a-HfO2/largely disordered LuY interface, with 2 O/nm² at the interface by ML-r²SCAN (remark: a learned potential made the glass; this method failed a lab check) => effective metal work function 3.37 eV
a-Al2O3/Tc3Pt interface by ML-r²SCAN (remark: a learned potential made the glass; this method failed a lab check) => effective metal work function 4.53 eV
TiSi on amorphous ZrO2 by ML-r²SCAN (remark: a learned potential made the glass; this method failed a lab check) => effective metal work function 3.87 eV
Bi3Au on amorphous Al2O3 by ML-r²SCAN (remark: a learned potential made the glass; this method failed a lab check) => effective metal work function 4.30 eV